Estimates from a network trained on simulations for possibly hypothetical materials (not simulated directly).

compound; space group; system; theory; result
orthorhombic MgZnSe2; Pmc2_1; (110) face; ML-DFT (r2SCAN); ionization potential 6.35 eV
cubic Lu2AgGa; Fm-3m; -; ML-DFT (r2SCAN); shear modulus of elasticity 40.2 GPa